Throughout this document, values are a machine-learned model's estimates of what the named functional would produce, not calculations or measurements. Some random noise has been added.

For a complex of one Mo atom in an interstitial position and the Hf_Al substitutional defect at nearest-neighbour separation in AlAs (F-43m) (remark: all defects neutral), the pairwise binding energy expected from surrogate HSE06 is 1.1 eV.
As for the first-neighbour pair formed by the Si-on-Zn substitution and a single Ag atom replacing Zn in ZnO, the pair binding energy (neutral charge states, negative if unbound) with surrogate HSE06 comes out at 3.3 eV.
At the surrogate HSE06 level, the neutral binding energy (referenced to the two isolated neutral defects, positive if pairing is favoured) for ZrSiO4 containing the F_O substitutional defect and a single Zr vacancy as nearest neighbours is 5.22 eV.
The surrogate HSE06 data give the defect-pair binding energy for Y occupying one Hf site adjacent to the As-on-Hf substitution in polar orthorhombic HfO2 (remark: all defects neutral) as 5.12 eV.
In surrogate HSE06, the pair dissociation energy (energy needed to split the neutral pair into isolated neutral defects) associated with InP (F-43m) with S substituting for P sitting right next to Sb substituting for P is about 0.3 eV.
For the neutral-pair binding energy (positive when the pair is more stable than its separate neutral parts) of a complex of substitutional Hf on the Ga site and Mo substituting for Ga at nearest-neighbour separation in zinc-blende GaAs, surrogate HSE06 yields about 0.83 eV.
The surrogate HSE06 number for the defect-defect binding energy of Y2O3 with the As-on-O substitution sitting right next to the Fe-on-Y substitution (remark: all defects neutral) is 2.8 eV.
Applied to a pair of adjacent defects in bulk 2H-WSe2 comprising an interstitial Au atom and one Pd atom in an interstitial position, surrogate HSE06 gives the binding energy (separated minus paired, all defects neutral) as 0.96 eV.
[surrogate HSE06] The pairwise binding energy for the first-neighbour pair formed by the Se_S substitutional defect and an interstitial Nb atom in zinc-blende ZnS (remark: all defects neutral) is 0.7 eV.
For interstitial H and O at an interstitial site side by side in MgO (Fm-3m), surrogate HSE06 gives the pair binding strength (energy by which the neutral pair lies below its separate neutral constituents) as 4.52 eV.
Density functional theory with surrogate HSE06 puts the complex binding energy (sum of the two neutral formation energies minus that of the neutral pair) for the 1NN complex of substitutional C on the O site with substitutional Y on the Sn site in litharge-type SnO at about 0.2 eV.
